Approximate values from a learned model for materials that may not exist.

We ran ML-r2SCAN+rVV10 on melt-quenched amorphous Lu0.5Hf0.5O1.75 (remark: a learned potential made the glass) and found that its Young's modulus is 134 GPa.

When melt-quenched amorphous ZrAlOxNy (Zr:Al = 87:13, O:N = 66:34) is calculated with ML-r2SCAN+rVV10 (remark: a learned potential made the glass), the Young's modulus is 150 GPa.

When melt-quenched amorphous Sn0.66Ga0.2Al0.14O1.83 is calculated with ML-r2SCAN+rVV10 (remark: a learned potential made the glass), the Young's modulus is 135 GPa.

We ran ML-r2SCAN+rVV10 on melt-quenched amorphous Si0.68Ca0.26Al0.06O1.71 (remark: a learned potential made the glass) and found that its Young's modulus is 68 GPa.